Please note that all values here are machine-learned estimates of the indicated method's results, not actual calculations or measurements. Some random noise has been added.

For a system consisting of the 1NN complex of an interstitial O atom with Al at an interstitial site in WS2 (P63/mmc), the ML-HSE06 pair binding energy (neutral charge states, negative if unbound) is 1.6 eV.
Method: ML-HSE06; property: neutral-pair binding energy (positive when the pair is more stable than its separate neutral parts); structure: the nearest-neighbour configuration of the W_i defect and an extra Mo atom between lattice sites in AlN (P63mc); value: 2.6 eV.
For reference, the ML-HSE06 pairwise binding energy for the Pt-on-Ge substitution paired with Mn at an interstitial site at nearest-neighbour distance in quartz-type GeO2 (remark: all defects neutral) is 6.44 eV.
In the ML-HSE06 description of a single S interstitial in the first coordination shell of the Mo_i defect in quartz-type GeO2, the pair stabilization energy (energy saved by combining two neutral defects into a neutral complex) is about 3.9 eV.
The predicted defect-defect binding energy for ZnS (F-43m) with the Ti interstitial sitting right next to the O_i defect (remark: all defects neutral), using ML-HSE06, is 5.1 eV.
Entry for As occupying one O site and Ta occupying one Ge site side by side in GeO2 (P42/mnm): ML-HSE06 neutral complex binding energy = 0.5 eV.
The table lists the ML-HSE06 pair binding energy (energy of the isolated neutral defects minus that of the neutral pair) for the 1NN complex of the Mn interstitial with one Al atom in an interstitial position in In2O3 (Ia-3) as -0.29 eV.
Going by ML-HSE06, the pair stabilization energy (energy saved by combining two neutral defects into a neutral complex) for the nearest-neighbour pair of a single O interstitial and a single Ba atom replacing Al in θ-Al2O3 should be 0.95 eV.
The value we adopt for the ML-HSE06 binding energy (separated minus paired, all defects neutral) of one Se atom in place of a host As atom with Cr on the Ga sublattice as its nearest neighbour in In0.5Ga0.5As, with In and Ga in alternate (001) planes (the real alloy is mostly random) is 0.2 eV.
The ML-HSE06 prediction for the binding energy (neutral pair relative to its separate neutral parts, positive if bound) of an extra Li atom between lattice sites and the Zn interstitial in adjacent positions in the bulk 2H-MoS2 lattice is 0.7 eV.
